Surrogate-model predictions

According to estimated HSE, Ga on Al's site next to La on Al's site in α-Al2O3 (space group R-3c) has a pair binding energy for Fermi level at the conduction band minimum (energy released on pairing) of 0.45 eV. At the estimated HSE level, the Mn_Hf–Ta_Hf complex in HfZrO4 (HZO) (space group Pc) (atomically ordered alloy) shows a pair binding energy for Fermi level at the host's own trapped hole's level (energy released on pairing) of -0.14 eV.